Within ML-r2SCAN, Ga2Mn (P2_1) is found to have a bulk resistivity at room temperature of 82 μΩ-cm. Na24OS7Br8 (P-1) was studied in ML-r2SCAN, where its optical dielectric constant calculated with r2SCAN equals 3.00. Within ML-r2SCAN+rVV10, amorphous Ti70Ba20Nb10 oxide (remark: a learned potential made the glass) is found to have an energy of formation from the elements of -3.33 eV atom⁻¹. Within ML-r2SCAN+rVV10, amorphous indium aluminum oxide (Al/(In+Al) = 0.32) (remark: a learned potential made the glass) is found to have a density ρ of 5.85 g/cm3. the gallium nitride/In0.0625Al0.75Ga0.1875N heterojunction, strained to Mg0.25Zn0.75O (10−10) was studied in ML-HSE06+SOC (remark: this method failed a lab check), where its valence band offset (GaN relative to In0.0625Al0.75Ga0.1875N) equals 0.40 eV. The (11-1) surface of TlRb3P2 (C2/c) (from the bulk band edges) was studied in ML-HSE06, where its valence band maximum below the vacuum level equals 2.57 eV. The (001) surface of Cr2Sn(P2O7)2 (C2/c) was studied in ML-r2SCAN+U, where its surface energy equals 0.74 J m⁻². Within ML-r2SCAN+rVV10, the (101) surface of Hg3K2Si2Se8 (Aea2) is found to have a surface energy of 0.34 J m⁻². Zr2SiNiIr4Rh (Imm2) was studied in ML-r2SCAN, where its direction-averaged coefficient of linear thermal expansion (CLTE) at room temperature equals 7.4 ppm/K. A neutral vacant O site (VO) in RuMgTeO6 (P4_2nm) (in the oxygen-rich limit) was studied in ML-r2SCAN+rVV10, where its formation energy equals 3.04 eV. Within ML-r2SCAN, diamond(111) covered by ScRe2 is found to have a γ_int of 3.15 J m⁻². amorphous Si-Ta-Ti-O-N (cation ratio Si:Ta:Ti = 78:18:4, N/(N+O) = 0.3) was studied in ML-r2SCAN (remark: a learned potential made the glass), where its predicted bandgap with tail states equals 2.28 eV. I41md NbP(101) on R-3m RbAlSe2(10-14) was studied in ML-r2SCAN+rVV10 (remark: this method failed a lab check), where its work of separation (WoS) equals 0.92 J m⁻². Within ML-r2SCAN, a neutral vacant Sb site (VSb) in SmAg3Sb2 (P-3m1) (in the antimony-rich limit) is found to have a formation energy of 1.60 eV. 4H-SiC(0001) covered by titanium monosilicide was studied in ML-r2SCAN, where its γ_int equals 2.04 J m⁻². Within ML-r2SCAN, FeNbB glass (atomic ratio Fe:Nb:B = 50:25:25) (remark: a learned potential made the glass; the modulus is about 15% above a fully relaxed glass's) is found to have an E of 178 GPa. Within ML-RPBE, the (110) surface of FeCuAl (P4/nmm) is found to have a RPBE ΔE_ads(*N) of -0.47 eV. Within ML-r2SCAN, CuH4P2O6 (P21/c) is found to have a valence-band hole effective mass of 12.4 m_0. Within ML-r2SCAN+rVV10, Pt3Sn(111) on a titanium monoboride (101) substrate (remark: this method failed a lab check) is found to have an interfacial cleavage energy of 3.79 J m⁻². Within ML-r2SCAN, Au2IrTa (Pmma) is found to have an enthalpy of formation of -0.26 eV atom⁻¹. Within ML-r2SCAN, the (102) surface of Ni2Si3O8 (P2_1) is found to have a valence band maximum below the vacuum level of 6.56 eV. Within ML-r2SCAN+rVV10, Ca2SI2 (Pnma) is found to have a G-modulus of 13.3 GPa. Within ML-r2SCAN, amorphous W45Co48Si7 (remark: a learned potential made the glass; the modulus is about 15% above a fully relaxed glass's) is found to have an E of 206 GPa. Cd/P site exchange in Cd2BaP2 (I4/mmm) (charge: 0) was studied in ML-r2SCAN, where its E_f (close antisite pair) equals 2.86 eV. Within ML-HSE06, CuF2·2H2O (C2/m) is found to have a predicted Eg of 4.87 eV. Within ML-r2SCAN, amorphous SiO2/HfO2 with an oxide layer of 75% B and 25% Nb (remark: a learned potential made the glass; this method failed a lab check; the HfO2 is largely crystalline) is found to have a threshold voltage shift ΔVth of -0.137 V. A Tb-for-Ba substitution (TbBa) in In2SrBaSe5 (Pna2_1) (growth conditions most conducive to defect formation) was studied in ML-r2SCAN+rVV10 with HSE06 band edges (remark: further charges may be stable), where its midgap formation energy equals 0.64 eV. The (100) surface of Cu3Rh (Pm-3m) was studied in ML-r2SCAN, where its work function φ equals 4.71 eV. Within ML-r2SCAN+rVV10, a bilayer of InSbTe4 (remark: this method failed a lab check) is found to have a reversible work of separation per unit interface area of 0.344 J m⁻². Within ML-r2SCAN, AuZr2Sb3 (P-4m2) is found to have an unscreened plasma frequency of 3.99 eV. Within ML-r2SCANh, TaLaZn2O6 (Pc) is found to have a clamped-ion dielectric permittivity ε(∞) of 4.40. The (0001) surface of Ti3Sc4O12 (R-3) was studied in ML-RPBE, where its RPBE ΔE_ads(*O) equals 3.27 eV.